formula & space group & system & method & remark & result \\
\hline
BeMgO$_2$ & Pnma, No. 62 & Br$_{\mathrm{O}}$ center & ML-HSE06 hybrid DFT & further charges may be stable & (-/0) acceptor level above the valence band 6.45 eV \\
ZnSe(100)/LaBO$_3$(101) junction & - & - & ML-r2SCAN+rVV10 & this method failed a lab check & work of interfacial separation 0.84 J/m² \\